Approximate values from a learned model for materials that may not exist (not simulated directly).

## SnSr6Te8 in P-3m1
ML-r²SCAN+rVV10 results
atomization energy per atom: 4.0 eV/atom

## terbium tantalum oxide TbTaO3 in #4
ML-r²SCAN results
atomization energy per atom: 7.4 eV/atom

## Ni-Pt-Pd compound Ni3Pt2Pd2 in #12
ML-r²SCAN results
atomization energy per atom: 4.8 eV/atom

## W3Se2S14 in #1
ML-r²SCAN results
atomization energy per atom: 4.1 eV/atom

## LaB in R-3m
ML-r²SCAN+rVV10 results
atomization energy per atom: 5.7 eV/atom

## lanthanum silicide LaSi3 in #164
ML-r²SCAN results
atomization energy per atom: 4.9 eV/atom

## U2SbN in #194
ML-r²SCAN results
atomization energy per atom: 5.7 eV/atom

## Ca3Zn12Ga12Co2 in R-3m
ML-r²SCAN results
atomization energy per atom: 2.5 eV/atom

## Sr-Mg-Pd-Pb compound Sr2Mg2Pd8Pb in #2
ML-r²SCAN results
atomization energy per atom: 3.8 eV/atom

## Hf3Ti21Ga15N11 in P4132
ML-r²SCAN+rVV10 results
atomization energy per atom: 5.7 eV/atom

## hafnium nitride Hf5N2 in #88
ML-r²SCAN results
atomization energy per atom: 7.1 eV/atom

## strontium manganese nitride SrMnN2 in #129
ML-r²SCAN results
atomization energy per atom: 4.4 eV/atom

## cadmium gallium chloride CdGaCl3 in #4
ML-r²SCAN+rVV10 results
atomization energy per atom: 2.8 eV/atom

## Cs-Pd compound Cs2Pd3 in #12
ML-r²SCAN results
atomization energy per atom: 2.7 eV/atom

## LaNi5As3 in Cmcm
ML-r²SCAN results
atomization energy per atom: 4.6 eV/atom

## yttrium manganese palladium arsenide YMnPdAs2 in #156
ML-r²SCAN results
atomization energy per atom: 4.4 eV/atom

## copper magnesium selenide CuMg3Se4 in #215
ML-r²SCAN results
atomization energy per atom: 3.4 eV/atom

## cobalt palladium germanide CoPd6Ge in #69
ML-r²SCAN results
atomization energy per atom: 4.3 eV/atom

## Na3Hf2Zn2AgTeSe7 in #2
ML-r²SCAN results
atomization energy per atom: 3.7 eV/atom

## CuPPbC6N6 in #14
ML-r²SCAN results
atomization energy per atom: 5.3 eV/atom

## Ba-Al-Ag-Pd compound Ba9Al7Ag9Pd4 in #160
ML-r²SCAN results
atomization energy per atom: 3.3 eV/atom

## (C3H5OP2)(PO3) in Cc
ML-r²SCAN+rVV10 results
atomization energy per atom: 4.8 eV/atom

## Rb2Ge2AuI7Br6 in #11
ML-r²SCAN+rVV10 results
atomization energy per atom: 2.5 eV/atom

## Ni-Ga-Al compound NiGa2Al6 in #71
ML-r²SCAN results
atomization energy per atom: 3.7 eV/atom

## vanadium gallium nitride V3Ga2N in #213
ML-r²SCAN+rVV10 results
atomization energy per atom: 5.0 eV/atom

## O9InTl2 in #166
ML-r²SCAN results
atomization energy per atom: 3.1 eV/atom

## barium iridium ruthenium oxide Ba15Ir3Ru2O25 in #71
ML-r²SCAN results
atomization energy per atom: 5.4 eV/atom

## magnesium rhenium nitride MgReN3 in #39
ML-r²SCAN results
atomization energy per atom: 5.1 eV/atom

## KInGe2Te6 in #2
ML-r²SCAN+rVV10 results
atomization energy per atom: 3.0 eV/atom

## Sc5Au6Ga in Immm
ML-r²SCAN results
atomization energy per atom: 4.4 eV/atom

## Mg8RhPd2 in Fmmm
ML-r²SCAN results
atomization energy per atom: 2.8 eV/atom

## barium lutetium aluminum selenide Ba2LuAlSe5 in #36
ML-r²SCAN results
atomization energy per atom: 4.7 eV/atom